1. Sr6Y2Al4O15 [C2]: ML-DFT-r2SCAN electronic permittivity 3.28
2. amorphous As-Se-S (35 at.% Se and 22 at.% S, balance As): ML-r²SCAN+rVV10 (remark: a learned potential made the glass) density 3.97 g/cm³
3. Tl/4H-SiC(000-1) interface: ML-r²SCAN with HSE06 band edges (remark: this method failed a lab check) electron barrier 2.36 eV
4. crystalline Y gate on amorphous HfSiO4: ML-DFT-r2SCAN (remark: a learned potential made the glass; this method failed a lab check) effective work function 3.65 eV